Rough figures, taken from calculations and perturbed at random

[approximate HSE06 hybrid DFT] theta-alumina in C2/m, No. 12, N–Ga complex (N_O–Ga_Al): binding energy (positive if they attract) (Ga_Al(0) + N_O(-1) → Ga_Al–N_O(-1)) = 0.12 eV